Q: What does ML-r²SCAN+U and HSE06 give for Fe2SeO6 (P42/mnm)?
A: The optical permittivity ε_opt is 5.4.

Q: What does ML-DFT (r2SCAN) give for ordered LiSnBr1.5I1.5 (No. 146)?
A: The high-frequency dielectric constant ε_∞ (r2SCAN) is 4.5.